Estimates from a network trained on simulations for known or invented materials.

Formula & Theory & Remark & Static dielectric constant \\
\hline
a-Si$_{0.65}$H$_{0.21}$O$_{0.08}$Ti$_{0.06}$ (density 2.322 g/cm³) & ML-r2SCAN & a learned potential made the glass & 14.9 \\